Surrogate-model predictions

1. film of TaNi$_3$(010) on BaPd(010): surrogate r²SCAN+rVV10 interface separation energy 2.5 J/m2
2. film of PrCd(111) on PdCoO$_2$(01-15): surrogate r²SCAN+rVV10 interface separation energy 3.9 J/m2
3. film of LaMg(100) on ThO$_2$(111): surrogate r²SCAN+rVV10 (remark: this method failed a lab check: work of separation) interface separation energy 1 J/m2
4. film of GdVO$_4$(110) on CaMg$_2$N$_2$(0001): surrogate r²SCAN+rVV10 interface separation energy 1.1 J/m2
5. P63/mmc Ti3SiC2(0001) on P42/mnm MoO2(101): surrogate r²SCAN+rVV10 interface separation energy 4.2 J/m2
6. film of hexagonal C(0001) on NiSb(0001): surrogate r²SCAN+rVV10 interface separation energy 1.2 J/m2
7. film of CuAl$_2$(110) on CuAu$_3$(111): surrogate r²SCAN+rVV10 interface separation energy 2.8 J/m2
8. film of PtIn$_2$(110) on LiGa(110): surrogate r²SCAN+rVV10 interface separation energy 2 J/m2
9. film of ScPd$_3$(100) on Ag$_2$ZnSiS$_4$(010): surrogate r²SCAN+rVV10 (remark: this method failed a lab check: work of separation) interface separation energy 1.7 J/m2
10. La(001) on N-ended TaN(0001) (tungsten carbide structure): surrogate r²SCAN+rVV10 (remark: this method has passed no lab check, and failed one on pairs that react) work of interfacial separation per unit area 5.3 J/m2
11. I4/mcm Fe2B(001) on C2/m Gd3BiO3(001): surrogate r²SCAN+rVV10 (remark: this method failed a lab check: work of separation) interface separation energy 1.9 J/m2
12. I4/mmm In(110) on Im-3m K(110): surrogate r²SCAN+rVV10 interface separation energy 0.8 J/m2
13. P63/mmc WB2(0001) on P-3m1 La2O3(0001): surrogate r²SCAN+rVV10 (remark: this method failed a lab check: work of separation) interface separation energy 1.8 J/m2
14. film of Cu(110) on IrO$_2$(110): surrogate r²SCAN+rVV10 interface separation energy 2.4 J/m2
15. film of NiAl(110) on TiTc(110): surrogate r²SCAN+rVV10 interface separation energy 4 J/m2
16. film of NbB(001) on CuS(0001): surrogate r²SCAN+rVV10 interface separation energy 2.9 J/m2
17. film of ferroelectric orthorhombic ZrO$_2$(110) on MgNb$_2$O$_6$(010): surrogate r²SCAN+rVV10 interface separation energy 2 J/m2
18. P4/mbm YB4(100) on Fm-3m Ag(110): surrogate r²SCAN+rVV10 interface separation energy 2.3 J/m2
19. I-4 Ni3P(100) on Pm-3m HoTl(110): surrogate r²SCAN+rVV10 interface separation energy 3 J/m2
20. film of ScNiSb(100) on AgGaSe$_2$(101): surrogate r²SCAN+rVV10 interface separation energy 1.3 J/m2
21. film of TaSe$_3$(001) on Tc(10-11): surrogate r²SCAN+rVV10 interface separation energy 2.7 J/m2
22. P63mc GaN(0001)B on 4H SiC(0001)B: surrogate r²SCAN+rVV10 interface separation energy 4 J/m2
23. film of IrO$_2$(100) on Hf$_3$Te$_2$(001): surrogate r²SCAN+rVV10 interface separation energy 0.5 J/m2
24. film of ScAuSn(100) on CdZnTe$_2$(100) [zincblende (110)]: surrogate r²SCAN+rVV10 interface separation energy 0.9 J/m2